Within ML-r2SCAN+U, Mn2TiO5 (manganese titanium oxide) (space group No. 15) is found to have a vibrational Helmholtz energy A_vib at 50 K of 69.6 meV per atom.

Within ML-r²SCAN, RbNaS (rubidium sodium sulfide) (space group No. 62) is found to have a vibrational Helmholtz energy A_vib at 50 K of 24.3 meV per atom.

Ge2InO (space group No. 160) was studied in ML-r²SCAN, where its vibrational Helmholtz energy A_vib at 50 K equals 35.0 meV per atom.

Within ML-r²SCAN, KZn4(BO3)3 (space group No. 13) is found to have a vibrational Helmholtz energy A_vib at 50 K of 87.9 meV per atom.

Within ML-r²SCAN, Ca2B3CN (space group Amm2) is found to have a vibrational Helmholtz energy A_vib at 50 K of 95.8 meV per atom.

BiCrO4Cl (space group No. 12) was studied in ML-r2SCAN+U, where its vibrational Helmholtz energy A_vib at 50 K equals 60.8 meV per atom.

Ba3Al6Si3CO16 (space group No. 2) was studied in ML-r²SCAN, where its vibrational Helmholtz energy A_vib at 50 K equals 85.8 meV per atom.

Al3O2F5 (space group Pnma) was studied in ML-r²SCAN, where its vibrational Helmholtz energy A_vib at 50 K equals 79.5 meV per atom.

CeVO4 (space group I41/amd) was studied in ML-r²SCAN, where its vibrational Helmholtz energy A_vib at 50 K equals 67.0 meV per atom.

Within ML-r²SCAN, Th7Fe3 (space group P63mc) is found to have a vibrational Helmholtz energy A_vib at 50 K of 14.4 meV per atom.

Within ML-r2SCAN+rVV10, Zr3Ti2Pb5Se5S15 (space group No. 1) is found to have a vibrational Helmholtz energy A_vib at 50 K of 31.8 meV per atom.

PrCo2Si2 (space group I4/mmm) was studied in ML-r²SCAN, where its vibrational Helmholtz energy A_vib at 50 K equals 44.6 meV per atom.